Estimates, from a fitted model

# ML-estimated dielectric constant ε_∞; ML-estimated forbidden gap [eV]; ML-estimated thermal conductivity [W/(m K)]
LiZnF3 | 2.11, 7.84, 3.65
HgAs2O4 | 4.20, 3.06, 1.41
SSeGe | 5.6, 2.55, 3.22
SiV4Se8 (space group No. 216) | 12.0, 0.34, 1.42
Al0.78In0.22N | 4.55, 4.13, 18.9
RbAlGe2S2Se4 (space group Fdd2) | 4.89, 2.58, 0.77
FeIn2Te4 (space group No. 227) | 9.8, 0.80, 1.41
YTeCl | 5.3, 2.14, 2.51
DyCeO3 | 3.96, 2.83, 2.80
Fe0.2Mg0.8Cr2S4 | 7.5, 1.44, 3.04
Tl4PbW3O12 | 4.76, 3.18, 0.92
Mg3Cs2Ge5O14 | 2.74, 5.23, 2.65
RbGe3 | 13.1, 0.90, 2.67
NdI3O12 | 3.47, 3.43, 2.05
Rb0.97Cs0.03Cl | 2.19, 8.33, 2.22
Li2KPO4 | 2.39, 7.37, 1.95
Zn0.9Fe0.1O | 3.84, 3.26, 10.3
Pb2NdI7 | 5.9, 2.36, 0.369
NaO4SrV | 3.31, 3.67, 2.51
TbCs5Br8 | 2.74, 5.55, 0.438
cobalt monochloride (CoCl) | 4.46, 2.46, 3.85
La0.8Gd0.2P2 | 12.7, 0.73, 1.76
cadmium monohydride (CdH) | 7.6, 2.15, 12.8
Fe12Mg2Sr2O22 | 4.83, 1.98, 4.84